(HfO2)0.81(P2O5)0.137(Al2O3)0.054 glass; ML-r²SCAN (remark: a learned potential made the glass); εs: 12.8
(HfO2)0.69(SiO2)0.16(ZrO2)0.15 glass; ML-r²SCAN (remark: a learned potential made the glass); εs: 16.7
(HfO2)0.773(K2O)0.141(B2O3)0.086 glass; ML-r²SCAN (remark: a learned potential made the glass); εs: 13.5
(Al2O3)0.22(TiO2)0.439(SiO2)0.341 glass; ML-r²SCAN (remark: a learned potential made the glass); εs: 10.3